| crystal | symmetry | theory | width of the energy range where the principal components of Re ε differ in sign [eV] |
|---|---|---|---|
| VPdTi2 | P4/mmm | ML-r2SCAN | 0.000 |
| orthorhombic Fe₃Ag₂Sn₂ | Cmc2₁ | ML-r2SCAN | 0.000 |
| YPdPt | Pnma | ML-r2SCAN | 0.000 |
| orthorhombic Ca₁₄Mg₈AlGa₉ | Fmmm | ML-r2SCAN | 0.000 |